ML estimates for materials that may not exist (not calculations).

We ran ML-r2SCAN+rVV10 on melt-quenched amorphous Ge–Si–S (40 at.% Ge, 25 at.% Si and 35 at.% S) (remark: a learned potential made the glass) and found that its average coordination number is 3.3.
When monoclinic Al₈Cu₃Se₂₁Te₈ (P2₁/m, no. 11) is calculated with ML-r2SCAN+rVV10, the interband ε2 at 1 eV is 1.71.
When β-NaFeO2-type cadmium germanium nitride is calculated with ML-r²SCAN, the vibrational free energy at 50 K is 70.6 meV per atom.
We ran ML-r²SCAN on hexagonal NbNi₂Sn (P6₃/mmc, no. 194) and found that its unscreened Drude plasma frequency ħω_p is 2.74 eV.
When tetragonal Al₂MgSe₄ (I4̄, no. 82) (at 300 kelvin) is calculated with ML-r2SCAN+rVV10, the mode-heat-capacity-weighted average anharmonic linewidth as a percentage of frequency is 0.72.
We ran ML-r²SCAN on Gd8Lu7YO24 (P-1) and found that its energetic preference for ferromagnetism over the lowest-lying alternative ordering is -2 meV per magnetic atom.
When orthorhombic Ba₂Ca₂CuNiSr₂ (Amm2, no. 38) is calculated with ML-r²SCAN, the volume-normalized absorption cross section of a small nanosphere in water (400–700 nm) is 42.7 μm²/μm³.
We ran ML-r²SCAN on trigonal AgPd₁₀Sc₂Sn₂Y (P3m1, no. 156) and found that its total solar absorptance of an opaque surface is 40.9 %.